{"compound": "interface between Cd(0001) and LaGaO3(120)", "method": "ML-r2SCAN+rVV10 with HSE06 band edges", "ΦBn [eV]": 2.04}
{"compound": "Hf2OsRh", "space_group": "Fm-3m", "method": "ML-hybrid DFT (HSE06)", "estimated bandgap energy [eV]": 0.00}
{"compound": "Na6CuO4", "space_group": "R32", "method": "ML-r2SCAN, quasi-harmonic to first order", "mean linear thermal expansion coefficient at 300 K from r2SCAN [ppm/K]": 22.8}
{"compound": "Ca10(CO4)6Se", "space_group": "P-3", "method": "ML-hybrid DFT (HSE06)", "high-frequency dielectric constant": 2.84}